A fitted model's guesses for known or invented materials

ML-r²SCAN+rVV10 run on BaS7 (100) in C2, no. 5 finished: ionisation energy = 5.49 eV
ML-r2SCAN run on yttrium oxytungstate (Y2WO6) in Pmn2_1, no. 31, (010) slab finished: ionisation energy = 7.01 eV